Estimated by a model fitted to DFT

* calcium oxide (110)–aluminum(001) interface: estimated r²SCAN+rVV10 (remark: this method failed a lab check: a work of adhesion's change between two substrates) work of separation 1.8 J/m²